Surrogate-model predictions

ML-HSE06 run on α-Al2O3, C at an Al site paired with a Fe_Al substitution (remark: shallow levels aren't counted) finished: +1/0 charge-state transition energy above the VBM = 3.5 eV
surrogate HSE06 run on 2H-WS2 (P63/mmc), La at a site normally held by W and one As atom in place of a host W atom on neighbouring sites (remark: shallow levels aren't counted) finished: 0/-1 thermodynamic level (from VBM) = 0.51 eV
ML-predicted HSE06 run on α-GaN, one Cd atom in place of a host Ga atom as a nearest neighbour of a single Re atom replacing Ga (remark: shallow levels aren't counted) finished: ε(+2/+1) above the valence band maximum = 1.11 eV
ML-estimated HSE06 run on monoclinic ZrO2, Nb_Zr-Ti_Zr pair (remark: shallow levels aren't counted) finished: -1/-2 ionization level above the VBM = 4.66 eV
ML-estimated HSE06 run on beta-Ga2O3, Zn replacing a Ga atom paired with interstitial O (remark: shallow levels aren't counted) finished: thermodynamic charge transition level (-1/-3) from the valence band = 3.7 eV
ML-HSE06 run on cubic BN, complex of substitutional Ta on the B sublattice and Ti in place of one B atom (remark: shallow levels aren't counted) finished: +1/0 thermodynamic level (from VBM) = 4.02 eV
surrogate HSE06 run on A-type La2O3, As on O's site next to Sc on La's site (remark: shallow levels aren't counted) finished: transition level above valence band (+1/0) = 2.61 eV
estimated HSE06 run on diamond, Si at a site normally held by C and an interstitial Cu atom side by side (remark: shallow levels aren't counted) finished: ε(+1/0) referenced to the valence band edge = 3.35 eV
estimated HSE06 run on HfZrO4 (Pc), interstitial Fe next to interstitial N, an ordered alloy (remark: shallow levels aren't counted) finished: (+6/+5) level measured from the valence band maximum = 0.79 eV
ML-HSE06 run on anatase TiO2, 1NN complex of P occupying one O site with the Be_Ti substitutional defect (remark: shallow levels aren't counted) finished: +3/+1 charge-state transition energy above the VBM = 3.03 eV
ML-predicted HSE06 run on 4H-SiC, Al on Si's site next to F on C's site (remark: shallow levels aren't counted) finished: location of ε(+2/0) above the valence band edge = 1.56 eV
estimated HSE06 run on Si-I, C at a site normally held by Si in the first coordination shell of one Ag atom in place of a host Si atom (remark: shallow levels aren't counted) finished: ε(+1/0) − E_V = 0.11 eV
surrogate HSE06 run on monoclinic HfO2 (P21/c), Ti substituting for Hf next to a Hf interstitial (remark: shallow levels aren't counted) finished: ε(+4/+3) − E_V = 2.73 eV
ML-HSE06 run on quartz (SiO2) (P3221), 1NN complex of one C atom in place of a host O atom with Ba substituting for Si (remark: shallow levels aren't counted) finished: ε(+3/+2) − E_V = 0.39 eV
estimated HSE06 run on wurtzite AlN, Cl_N-V_N pair (remark: shallow levels aren't counted) finished: thermodynamic charge transition level (+1/0) from the valence band = 4.28 eV
ML-estimated HSE06 run on cubic Y2O3 (Ia-3), missing yttrium atom beside tantalum substituting for yttrium (remark: shallow levels aren't counted) finished: ε(-1/-2) referenced to the valence band edge = 5.16 eV